# A fitted model's guesses

Crystal & Space group & Method & Remark & Result \\
\hline
77.3SiO$_{2}$-13.5Ta$_{2}$O$_{5}$-9.2Al$_{2}$O$_{3}$ glass (mol%) & - & ML-r2SCAN+rVV10 & a learned potential made the glass & average cation coordination 4.25 \\
Zr$_{2}$Ni$_{3}$As$_{2}$ & R3m & ML-r²SCAN & - & phonon cutoff frequency 272 cm⁻¹ \\
Hf$_{11}$Ni$_{4}$Zn$_{9}$ & Cmc2$_{1}$ & ML-r²SCAN & - & atomisation energy per atom 4.55 eV atom⁻¹ \\
Ba$_{2}$NBr & R$\bar{3}$m & ML-r2SCAN+rVV10 & - & electron effective mass for density of states calculations 1.19 m_0 \\